Estimates for ideal, clean interfaces

ML-predicted r²SCAN+rVV10 gives Al(111) on a MoC(10−11) (tungsten carbide structure) substrate (remark: this method has passed no lab check, and failed one on pairs that react) a work of separation W<sub>sep</sub> of 3.36 J m-2.

ML-predicted r²SCAN+rVV10 gives orthorhombic Sr<sub>2</sub>SnS<sub>4</sub>(100) with a FeB-type ZrGe(010) overlayer (remark: this method failed a lab check: work of separation) a work of separation W<sub>sep</sub> of 1.11 J m-2.

ML-predicted r²SCAN+rVV10 gives orthorhombic Zn<sub>2</sub>SnO<sub>4</sub>(010) [spinel (110)] with an inverse perovskite Ti<sub>3</sub>InN(110) overlayer (remark: this method failed a lab check: work of separation) a work of separation W<sub>sep</sub> of 5.23 J m-2.

ML-predicted r²SCAN+rVV10 gives cubic LuPd(100) with a rhombohedral Ti<sub>8</sub>C<sub>5</sub>(01-12) overlayer a work of separation W<sub>sep</sub> of 2.59 J m-2.

ML-predicted r²SCAN+rVV10 predicts that Fd-3m ScNi2(100) on Fm-3m BaSe(100) (remark: this method failed a lab check: work of separation) has a work of separation W<sub>sep</sub> of 1.47 J m-2.

ML-predicted r²SCAN+rVV10 predicts that 413 MAX phase AlTi<sub>4</sub>N<sub>3</sub>(0001) with a tetragonal NbP(101) overlayer has a work of separation W<sub>sep</sub> of 4.39 J m-2.

ML-predicted r²SCAN+rVV10 predicts that cubic Cu<sub>3</sub>TaS<sub>4</sub>(110) with an orthorhombic Ca<sub>3</sub>SiO(100) overlayer has a work of separation W<sub>sep</sub> of 1.48 J m-2.

ML-predicted r²SCAN+rVV10 predicts that cubic Nb<sub>3</sub>Ge(100) with a MAX-phase Ti<sub>2</sub>GaN(0001) overlayer has a work of separation W<sub>sep</sub> of 4.4 J m-2.

ML-predicted r²SCAN+rVV10 gives Pm-3m PrB6(111) on Cmcm CrB(010) a work of separation W<sub>sep</sub> of 3.41 J m-2.

ML-predicted r²SCAN+rVV10 gives rhombohedral NaLuS<sub>2</sub>(10-14) with a cubic Co<sub>2</sub>MnSi(110) overlayer (remark: this method failed a lab check: work of separation) a work of separation W<sub>sep</sub> of 1 J m-2.

ML-predicted r²SCAN+rVV10 predicts that monoclinic BiO<sub>2</sub>(001) with a tetragonal CuAlSe<sub>2</sub>(110) overlayer has a work of separation W<sub>sep</sub> of 1.27 J m-2.

ML-predicted r²SCAN+rVV10 predicts that α-Ti<sub>3</sub>SiC<sub>2</sub>(0001) with a tetragonal CoSn<sub>2</sub>(100) overlayer has a work of separation W<sub>sep</sub> of 3.13 J m-2.

ML-predicted r²SCAN+rVV10 gives chalcopyrite-type ZnSnSb<sub>2</sub>(100) with a cubic TiC(100) overlayer (remark: this method failed a lab check: work of separation) a work of separation W<sub>sep</sub> of 0.99 J m-2.

ML-predicted r²SCAN+rVV10 gives tetragonal CoPt(001) with an orthorhombic Pd<sub>3</sub>B(001) overlayer a work of separation W<sub>sep</sub> of 3.48 J m-2.

ML-predicted r²SCAN+rVV10 predicts that cubic YN(100) with a tetragonal FePd(001) overlayer (remark: this method failed a lab check: work of separation) has a work of separation W<sub>sep</sub> of 2.48 J m-2.

ML-predicted r²SCAN+rVV10 predicts that tetragonal CuAlSe<sub>2</sub>(101) with a cubic BaNbO<sub>3</sub>(110) overlayer (remark: this method failed a lab check: work of separation) has a work of separation W<sub>sep</sub> of 1.02 J m-2.